These calculated values have been blurred a little, so none is exact.

System: monolayer MoSSe (Se side down) on As(0001); functional: approximate r²SCAN+rVV10; work of separation without relaxation: about 0.5 J/m2.
The approximate r²SCAN+rVV10 result for the work of separation without relaxation of 1L-SnSe2/titanium ditelluride is about 0.28 J/m2.
For 1L-h-BN/rhodium(110), the work of separation without relaxation expected from approximate r²SCAN+rVV10 is 0.66 J/m2.
The entry for 1L-SnS/ruthenium(10-10) records the approximate r²SCAN+rVV10 work of separation without relaxation as 2.93 J/m2.
For 1L-arsenene/tantalum carbide (100), we find the approximate r²SCAN+rVV10 work of separation without relaxation to be about 0.91 J/m2.
Based on approximate r²SCAN+rVV10, the work of separation without relaxation for 1L-MoSSe (S side down)/cobalt(10-10) is estimated at about 1.54 J/m2.
